Estimates, from a fitted model

For each compound: ML-estimated enthalpy of formation [eV/at.]; ML-estimated volume per atom V₀ [Å³]; ML-estimated modulus of compression [GPa]
Li₁.₄₇In₀.₅₃, -0.25 18.59 26.1
SiAu₃, -0.03 16.42 135
LaHg₃, -0.49 24.8 58
Zn₆ZrO₈, -2.2 11.67 146
CaH8O8Te, -1.4 9.21 40.0
Pnma La₀.₃Nd₀.₇CoO₂.₉₈₅, -2.6 11.06 167
CsAlS2, -1.6 29.9 21.5
Na2SiH6, -0.10 10.37 21.3
Na₅Co₃F₁₄, -2.6 12.53 37.2
InAsO4, -1.7 12.81 88
P2₁/c Cl₆Pb₂Sn, -1.2 26.6 29.8
Eu3Cs6O5Cl5, -2.5 28.6 26.2
AgSe, -0.10 22.7 40.8
CuH6SeO7, -1.0 9.42 32.4
Au0.95Cu0.05, 0.02 16.75 174
F₆PRb, -3.0 15.03 12.9
AsSe₂I₃Br₈, -0.26 35.0 10.3
La2SCl4, -2.7 26.0 44.9
KSrN, -0.34 23.8 40.8
scandium bromide, -2.0 30.5 15.5
ZrTi₂, -0.04 19.58 98
Cmcm SnBW, -0.10 14.38 185
CoP4, -0.41 14.61 138
Ta0.05Nb0.95N0.98, -1.2 10.49 301